| formula | symmetry | system | functional | remark | result |
|---|---|---|---|---|---|
| monoclinic Rb2CeAcS4 | P2/m | - | ML-r²SCAN+rVV10 | - | heat of formation -2.15 eV/atom |
| a-Al2O3–MgO–GeO2–TiO2 (44.9 mol% Al2O3, 36.2 mol% MgO, 10.1 mol% GeO2, 8.7 mol% TiO2) | - | - | an ML model of a learned potential | - | density (d) 3.03 g/cm3 |
| Al(100) deposited on BaMg2Bi2(0001) | - | - | ML-r²SCAN+rVV10 | this method failed a lab check | work per unit area to separate the interface into two free surfaces 0.89 J/m^2 |
| orthorhombic CsGaSb2 | Cmme | (010) face | ML-DFT (r2SCAN) | - | surface energy γ 0.17 J/m^2 |